Machine-learning estimates, not calculations

| formula | theory | remark | work of separation W_sep [J m-2] |
|---|---|---|---|
| tetragonal FePt (001) grown on cubic PtSn₂ (110) | ML-predicted r2SCAN+rVV10 | - | 2.9 |
| Im-3m Mo(110) on Fm-3m Ac(111) | ML-predicted r2SCAN+rVV10 | - | 2.8 |
| cubic LuMg (110) grown on hexagonal TaB₂ (101̄1) | ML-predicted r2SCAN+rVV10 | - | 3 |
| cubic La₂Hf₂O₇ (110) grown on rhombohedral KLaO₂ (101̄4) | ML-predicted r2SCAN+rVV10 | - | 1 |
| orthorhombic YGe (001) grown on tetragonal CaWO₄ (101) | ML-predicted r2SCAN+rVV10 | this method failed a lab check: work of separation | 1 |
| hexagonal TaGe₂ (0001) grown on orthorhombic Ca₂Ge (100) | ML-predicted r2SCAN+rVV10 | this method failed a lab check: work of separation | 1.5 |
| Pm-3m YAg(111) on Pnma IrSi(011) | ML-predicted r2SCAN+rVV10 | - | 3.1 |
| hexagonal Cr₂AlC (0001) grown on rhombohedral Ba₃V₂O₈ (0001) | ML-predicted r2SCAN+rVV10 | this method failed a lab check: work of separation | 0.5 |
| Rh (001)/Ti-terminated Ti₂SC (0001) | ML-predicted r2SCAN+rVV10 | this method has passed no lab check, and failed one on pairs that react | 6.2 |
| hexagonal PtSb (101̄0) grown on monoclinic TlAsS₂ (001) | ML-predicted r2SCAN+rVV10 | this method failed a lab check: work of separation | 0.4 |
| hexagonal Zr₅Al₃C (101̄0) grown on tetragonal AlInP₂ (100) [zincblende (110)] | ML-predicted r2SCAN+rVV10 | this method failed a lab check: work of separation | 2 |
| cubic Yb (100) grown on cubic YPt₂ (111) | ML-predicted r2SCAN+rVV10 | - | 2.8 |
| rhombohedral KLaS₂ (101̄4) grown on tetragonal Pr₂O₂Te (103) | ML-predicted r2SCAN+rVV10 | - | 0.9 |
| monoclinic Pt₅Se₄ (001) grown on cubic Nb₃Te (110) | ML-predicted r2SCAN+rVV10 | - | 3 |
| orthorhombic Pd₂B (101) grown on cubic FeNi₃ (111) | ML-predicted r2SCAN+rVV10 | - | 3.7 |
| monoclinic Ni₃Sn₄ (001) grown on cubic Pd (110) | ML-predicted r2SCAN+rVV10 | - | 3.6 |
| Ce (111)/Y₂SiO₅ (001) | ML-predicted r2SCAN+rVV10 | this method failed a lab check: a work of adhesion's change between two substrates | 1.5 |
| tetragonal PdHg (101) grown on orthorhombic Ag₃Sn (021) | ML-predicted r2SCAN+rVV10 | - | 1.9 |
| Im-3m V(110) on I4/mmm TiH2(101) | ML-predicted r2SCAN+rVV10 | - | 3.7 |
| P4/mbm Nb3Si2(110) on P-6m2 GaSe(0001) | ML-predicted r2SCAN+rVV10 | this method failed a lab check: work of separation | 1.2 |
| tetragonal YSi₂ (001) grown on cubic PrHg (111) | ML-predicted r2SCAN+rVV10 | - | 2 |
| tetragonal ZrSiS (001) grown on tetragonal Ti₅Se₄ (110) | ML-predicted r2SCAN+rVV10 | - | 0.8 |
| P63/mmc Ho(0001) on Fm-3m BaF2(110) | ML-predicted r2SCAN+rVV10 | this method failed a lab check: work of separation | 1 |
| I4/mmm MoSi2(110) on Fm-3m Co(111) | ML-predicted r2SCAN+rVV10 | - | 4.2 |